A fitted model's guesses for real and hypothetical materials (not simulated directly)

[an ML model of a learned potential] a-Si–Sc–Ti–O–N (26.9 at.% Si, 8.1 at.% Sc, 1.8 at.% Ti, 50.6 at.% O and 12.6 at.% N): density = 2.71 g/cm³
[ML-r²SCAN+rVV10] rock-salt LaBi(100)/cubic Co2MnSi(111) interface (remark: this method failed a lab check): work of separation = 2.29 J/m²
[an ML model of the study of a defect (r²SCAN, against HSE06's band edges)] Zn6VO4(PO4)3 (P1), Sb on V's site (remark: further charges may be stable): defect's formation energy in mid-gap, under the growth that favours it = 1.19 eV
[ML-r2SCAN] TaAl4CoPt2 (P-1): bulk modulus = 176 GPa
[ML-r²SCAN+rVV10] LaScSe2S (Imm2, orthorhombic): predicted band gap = 0.98 eV
[ML-r2SCAN] Ba2FeScAsO3(001) (P4/nmm, tetragonal), from the bulk band edges: ionization energy = 1.72 eV
[ML-r²SCAN+rVV10] amorphous In68Si26Sn6 oxide (remark: a learned potential made the glass): formation energy = -2.12 eV/atom
[ML-r²SCAN+U] Zn6InRhO9 (P63/mmc, hexagonal): energy of formation = -1.60 eV/atom
[ML-r²SCAN+rVV10] rhombohedral InSe(0001)/trigonal SiO2(10-11) interface, coincidence cell 2 (remark: this method failed a lab check): work of separation = 0.72 J/m²
[ML-r²SCAN+rVV10 with HSE06 band edges] rhombohedral NaLuS2(10-11)/tetragonal BiOCl(001) junction: valence offset (film less substrate) = 2.45 eV
[ML-r²SCAN+rVV10] a-Hf–Mg–Ca–O–N (29.5 at.% Hf, 12.2 at.% Mg, 1.7 at.% Ca, 23.8 at.% O and 32.8 at.% N) (remark: a learned potential made the glass): density = 8.26 g/cm³
[ML-r2SCAN] FeGa2Pb6(11-21) (P-62m, hexagonal): adsorption energy of F by r2SCAN = -0.90 eV
[ML-r²SCAN+rVV10] C15H14AlFN6O2 (P-1): mean electron mass = 6.7 m_e
[ML-r²SCAN+rVV10] Rh2Ni3 (P-3m1, trigonal): energy of formation = 0.05 eV/atom
[ML-r2SCAN] Mg4P3 (I4/mmm, tetragonal): phonon-limited resistivity at 300 K = 55 μΩ cm
[ML-r²SCAN+rVV10] Cs4ZnCd5Te2S6 (P21): predicted band gap = 2.23 eV
[ML-HSE06] LiCu4Ga15As10S10 (P-4, tetragonal), boron incorporated on the sulfur sublattice (BS) (remark: further charges may be stable): transition level above valence band (0/-1) = 0.14 eV
[ML-HSE06] Sb2O5 (Cm), Nb on Sb's site (remark: further charges may be stable): transition level above valence band (0/-1) = 3.09 eV
[ML-r²SCAN+rVV10] marcasite-type CuSe2(010)/hexagonal MoSe2(0001) interface (remark: this method failed a lab check): work of separation = 0.31 J/m²
[ML-r²SCAN with HSE06 band edges] MgMoO4·H2O (P-1), Mo vacancy (remark: further charges may be stable): transition level above valence band (+1/0) = 2.77 eV
[ML-HSE06, on the structure from r²SCAN+U] Cs5AgNi2Al2O10 (Fmm2, orthorhombic): electronic permittivity = 3.27
[ML-r²SCAN+rVV10] KPrTe2(100) (Fd-3m, cubic) (remark: 4f levels left out): ionization energy = 4.78 eV
[ML-r²SCAN+rVV10] bcc Na(110)/tetragonal InGaAs2(100) [zincblende (110)] interface (remark: this method failed a lab check): work of separation = 0.98 J/m²
[ML-r2SCAN] double perovskite Sr2YIrO6 (P21/c, monoclinic) (remark: without LO-TO splitting): top optical phonon = 756 cm-1
[ML-r²SCAN+rVV10 with HSE06 band edges] AgMg(110) on TeO2(100) (paratellurite structure): electron barrier = 1.47 eV
[ML-r²SCAN+rVV10] InOBr (Pmmn, orthorhombic) (remark: without LO-TO splitting): top optical phonon = 577 cm-1
[ML-r2SCAN] Lu5Si3/In2AsP(001) interface: interface energy = -0.75 J/m²
[ML-r2SCAN] C16H15NO3S (Cc, monoclinic) (remark: without LO-TO splitting): top optical phonon = 3189 cm-1
[ML-r2SCAN] SiNb4In2Al (R-3m, rhombohedral): shear modulus = 58 GPa
[ML-r²SCAN+rVV10] Ac4HfAs3S2(201) (Cmmm, orthorhombic): surface energy = 0.79 J/m2
[ML-r2SCAN] PbScIn5Zr(BO3)8 (R3, rhombohedral), neutral oxygen monovacancy (VO), O-rich: defect formation energy = 5.42 eV
[an ML model of a learned potential] a-SiSe (atomic ratio Si:Se = 35:65): density = 3.00 g/cm³